All results below come from a machine-learned surrogate that estimates what the named method would give; none is a calculation or measurement. Some random noise has been added.

We report the estimated HSE06 hybrid DFT trapping energy (energy released when the neutral cluster binds one more neutral interstitial) for a dopant-vacancy complex of composition Sn3V in silicon-I after capturing the Ag_i defect as 2.02 eV.
According to estimated HSE06 hybrid DFT, the neutral-interstitial binding energy for the defect in α-germanium made by adding an extra nickel atom between lattice sites to the vacancy-dopant cluster C3V equals 2.5 eV.
Estimated HSE06 hybrid DFT puts the incremental interstitial binding energy for a complex of one vacancy and two Mg on adjoining lattice sites in diamond cubic Si (Fd-3m) with an extra sulfur atom between lattice sites attached (remark: all defects neutral) at 4.52 eV.
Note that the estimated HSE06 hybrid DFT binding energy (drop in energy from two distant neutral defects to one neutral pair) for the 1NN complex of a single niobium atom replacing W with a single sodium atom replacing W in 1L-WSe₂ is about 0.51 eV.
